# ML estimates for possibly hypothetical materials

We ran ML-r²SCAN on CsRb$_{7}$Ba$_{7}$SrBi$_{8}$ (P4/nmm, no. 129) and found that its r2SCAN-BTE orientationally averaged lattice thermal conductivity at 300 K in the isotopically pure limit is 0.48 W/(m·K).

We ran ML-r²SCAN on amorphous 46.5Al$_{2}$O$_{3}$-28.9Sc$_{2}$O$_{3}$-17.5TiO$_{2}$-7SiO$_{2}$ (mol%) (remark: a learned potential made the glass) and found that its energy of formation is -3.29 eV per atom.